Estimated by a model fitted to DFT

When interstitial Cr next to interstitial Li in α-quartz SiO2 is calculated with ML-HSE06, the binding energy when E_F lies at the conduction band's bottom is 0.65 eV.
When Cd migration by the vacancy mechanism in Al2O3 [C2/m] (θ-phase, on Al's site, paired with a vacancy of Al, charge -4) is calculated with ML-predicted r2SCAN, the kinetic barrier to long-range diffusion is 2.39 eV.
We ran estimated HSE06 on an interstitial F atom as a nearest neighbour of Mg occupying one C site in 4H-SiC and found that its binding energy of the +2 complex is 2.38 eV.
When the Ta_Zr-Be_i pair in monoclinic ZrO2 is calculated with ML-HSE06 (remark: shallow levels aren't counted), the ε(-1/-2) above the valence band maximum is 5.13 eV.
When O occupying one P site and the In vacancy on neighbouring sites in zinc-blende InP is calculated with ML-estimated HSE06 (remark: shallow levels aren't counted), the transition level above valence band (0/-1) is 0.43 eV.
We ran ML-estimated HSE06 on Mg on the W sublattice in the first coordination shell of La on the W sublattice in bulk 2H-WS2 and found that its binding energy at E_F = mid-gap is 0.75 eV.
We ran surrogate HSE06 on N on Sb's site next to Te on Sb's site in zinc-blende GaSb and found that its binding energy associated with N_Sb(0) + Te_Sb(+1) + 2 e⁻ → N_Sb–Te_Sb(-1) is 0.16 eV.
We ran surrogate HSE06 on a nearest-neighbor pair of a potassium atom at an interstitial site and indium at a calcium site in fluorite CaF2 and found that its binding energy (positive if they attract) (between neutral defects) is 2.52 eV.
When Be at an interstitial site adjacent to substitutional O on the Se site in bulk 2H-WSe2 is calculated with ML-predicted HSE06 (remark: shallow levels aren't counted), the location of ε(+2/+1) above the valence band edge is 0.89 eV.
We ran ML-estimated HSE06 on B(i), q = 0 in Si3N4 (β-phase) and found that its hopping barrier for long-range diffusion is 1.09 eV.
We ran surrogate HSE06 on Cu at an interstitial site and one Ga atom in place of a host C atom on neighbouring sites in C [Fd-3m] (remark: shallow levels aren't counted) and found that its thermodynamic -1/-2 level above the valence band is 5.19 eV.
We ran surrogate HSE06 on a single N interstitial paired with a single C atom replacing N at nearest-neighbour distance in 2H-AlN and found that its stabilization energy of the pair in C_N(+1) + N_i(+2) → C_N–N_i(+3) is 3.07 eV.